Approximate values: calculated results with some random noise added.

For the unrelaxed work of adhesion for single-layer GeSe/Os(0001) (remark: the sheet didn't stay whole), the approximate r²SCAN+rVV10 value is about 1.8 J/m^2.
Modelling the carbon impurity occupying germanium site 24, surrounded by 7 Ti, in an amorphous Ti0.50(Si,Ge)0.50 film contacting Si0.5Ge0.5 (wide sample 6) with approximate r²SCAN (VASP, relaxed), one finds that the ΔΦ_Bn is 0.13 eV.
Using approximate r²SCAN+rVV10, we find that the work of separation for Pbcn Rh2S3(100) on F-43m GaSb(100) is about 1.63 J/m^2.
Q: What is the approximate HSE06 hybrid DFT metastable (-2/-1) level's depth below the conduction band minimum for F on O's site next to a vacancy of Ti in anatase TiO2 (I41/amd)? A: about 1.5 eV.
The minimum energy found with respect to the nearest pair for charge -2 and defect–defect distance 4.94 Å that approximate r2SCAN meta-GGA assigns to a pair made of a potassium dopant on a tin site and a sodium dopant on a tin site in α-SnO is 0.0 eV.
Q: What is the approximate HSE06 hybrid DFT pair binding energy (positive if bound) for neutral pair from neutral constituents for a pair made of a cadmium dopant on a gallium site and a nitrogen vacancy in GaN? A: 4.59 eV.
Note on F on O's site next to interstitial H in ZrSiO4 (I41/amd): (-2/-1) level relative to the valence band maximum with approximate PBE0 is about 6.55 eV.
For the S-doped Mo Σ13(510) GB (S_i at site 1 + S_Mo at the tight site), the E_seg per defect expected from approximate r²SCAN (Ansatz, relaxing) is -2.35 eV.
For the solute segregation energy ΔE_seg referenced to a bulk-like site in Si of the Si0.5Ge0.5/Si(001) heterojunction with Mg on an interfacial Ge or Si site (1.69×10¹⁴ atoms/cm²) (remark: the alloy is an ordered stand-in), approximate HSE06 hybrid DFT yields -0.56 eV.
In the case of a pair made of an oxygen vacancy and the hydrogen interstitial in monoclinic HfO2 (P2_1/c, No. 14), the pair binding energy (positive if bound) for V(O)^0 + H(i)^-1 ⇌ (V(O)–H(i))^-1 from approximate r2SCAN meta-GGA is 1.1 eV.
The approximate HSE06 hybrid DFT number for the metastable (0/+1) level relative to the valence band maximum of a pair made of a sulfur dopant on an arsenic site and an arsenic vacancy in GaAs (remark: the host may rearrange around S_As–v_As(0); S_As–v_As can rearrange into a lower defect) is 0.11 eV.
Note that the approximate r²SCAN+rVV10 with HSE06 band edges conduction band lineup (BiITe measured from MoSe2) for monolayer BiITe stacked on monolayer MoSe2 is -0.86 eV.
Within the approximate r2SCAN meta-GGA approximation, the interfacial segregation energy relative to bulk GaN for bismuth substituted for nitrogen at the interface of Al0.25Ga0.75N grown on GaN(0001) (2.85×10¹⁴ atoms/cm²) takes the value about -0.06 eV.
In this work, the conduction band lineup (In0.5Ga0.5P measured from GaAs) for the interface of In0.5Ga0.5P on GaAs(001) at the approximate HSE06 hybrid DFT level is 0.01 eV.
When a Σ9(114) grain boundary in W (structure 2) with Cl at both interstitial site 2 and the spacious substitutional site is treated with approximate HSE06 (Ansatz, on a learned potential's structure, mesh ang: 24), the E_seg per defect is about -3.1 eV.
The valence band lineup (PtS2 measured from Mo0.5W0.5Se2) that approximate r²SCAN+rVV10 with HSE06 band edges assigns to monolayer W0.5Mo0.5Se2 stacked on monolayer PtS2 (remark: this method failed a lab check: barrier for holes) is about -1.5 eV.
